Surrogate-model predictions

When a LiGa(100)/β-Co(111) junction is calculated with ML-r²SCAN+rVV10, the work per unit area to separate the interface into two free surfaces is 2.54 J/m2. We ran ML-r²SCAN+rVV10 on Pnma SrSnO3(010) on P-4m2 AlInP2(100) [zincblende (110)] and found that its work per unit area to separate the interface into two free surfaces is 2.07 J/m2. When an IrSi(101)/MoSe2(0001) junction is calculated with ML-r²SCAN+rVV10 (remark: this method failed a lab check: work of separation), the work per unit area to separate the interface into two free surfaces is 0.52 J/m2. When a NiSi2(111)/CuInSe2(101) junction is calculated with ML-r²SCAN+rVV10 (remark: this method failed a lab check: work of separation), the work per unit area to separate the interface into two free surfaces is 1.06 J/m2. We ran ML-r²SCAN+rVV10 on a TmAu(110)/CdSnAs2(110) junction (remark: this method failed a lab check: work of separation) and found that its work per unit area to separate the interface into two free surfaces is 1.82 J/m2. When an YCu5(11-21)/MoC(10-10) junction is calculated with ML-r²SCAN+rVV10, the work per unit area to separate the interface into two free surfaces is 3.97 J/m2. We ran ML-r²SCAN+rVV10 on a TiAl3(001)/HoTl(100) junction and found that its work per unit area to separate the interface into two free surfaces is 2.89 J/m2. When a tetragonal GeO2(100)/In2Si2O7(110) junction is calculated with ML-r²SCAN+rVV10, the work per unit area to separate the interface into two free surfaces is 0.41 J/m2. When an ε-GaSe(0001)/La2GeI2(0001) junction is calculated with ML-r²SCAN+rVV10, the work per unit area to separate the interface into two free surfaces is 0.17 J/m2. We ran ML-r²SCAN+rVV10 on a TiB2(0001)/CuAl(10-1) junction and found that its work per unit area to separate the interface into two free surfaces is 4.04 J/m2. When Ti(0001) on a brookite-type TiO2(110) substrate is calculated with ML-r²SCAN+rVV10 (remark: this method failed a lab check: a work of adhesion's change between two substrates), the reversible work per unit area to separate the interface into two free surfaces is 3.64 J/m2. We ran ML-r²SCAN+rVV10 on a PdCoO2(0001)/ZrS3(001) junction (remark: this method failed a lab check: work of separation) and found that its work per unit area to separate the interface into two free surfaces is 2.41 J/m2. We ran ML-r²SCAN+rVV10 on Pnma IrGe(001) on P63/mmc Hf(0001) and found that its work per unit area to separate the interface into two free surfaces is 4.43 J/m2. When Ca(111) on a TaN-ended tungsten carbide-type TaN(10−11) substrate is calculated with ML-r²SCAN+rVV10 (remark: this method has passed no lab check, and failed one on pairs that react), the reversible work per unit area to separate the interface into two free surfaces is 2.67 J/m2. We ran ML-r²SCAN+rVV10 on a Ca(111)/Zr3AlN(021) junction and found that its work per unit area to separate the interface into two free surfaces is 2 J/m2. We ran ML-r²SCAN+rVV10 on a TaB2(10-11)/ScAlCO(10-11) junction (remark: this method failed a lab check: work of separation) and found that its work per unit area to separate the interface into two free surfaces is 1.81 J/m2. We ran ML-r²SCAN+rVV10 on Ca(001) on a LiNbO3(11−20) substrate (remark: this method failed a lab check: a work of adhesion's change between two substrates) and found that its reversible work per unit area to separate the interface into two free surfaces is 1.72 J/m2. We ran ML-r²SCAN+rVV10 on Ca(001) on Ta2Si(101) (CuAl2 structure) (remark: this method has passed no lab check, and failed one on pairs that react) and found that its reversible work per unit area to separate the interface into two free surfaces is 2 J/m2. When a Ti6O(0001)/KCl(100) junction is calculated with ML-r²SCAN+rVV10 (remark: this method failed a lab check: work of separation), the work per unit area to separate the interface into two free surfaces is 0.5 J/m2. When a ThIr5(10-10)/Ba2Nb5O9(001) junction is calculated with ML-r²SCAN+rVV10, the work per unit area to separate the interface into two free surfaces is 2.3 J/m2. When Au(001) on CaMoO4(112) (scheelite structure) is calculated with ML-r²SCAN+rVV10 (remark: this method failed a lab check: a work of adhesion's change between two substrates), the reversible work per unit area to separate the interface into two free surfaces is 0.59 J/m2. We ran ML-r²SCAN+rVV10 on a Pt3Si(10-1)/LaScO3(100) junction (remark: this method failed a lab check: work of separation) and found that its work per unit area to separate the interface into two free surfaces is 1.69 J/m2. When a PdSb2(100)/RbCaF3(110) junction is calculated with ML-r²SCAN+rVV10 (remark: this method failed a lab check: work of separation), the work per unit area to separate the interface into two free surfaces is 0.34 J/m2. We ran ML-r²SCAN+rVV10 on Cu(111) on a Nb-ended Nb2AlC(0001) substrate (remark: this method has passed no lab check, and failed one on pairs that react) and found that its reversible work per unit area to separate the interface into two free surfaces is 4.28 J/m2.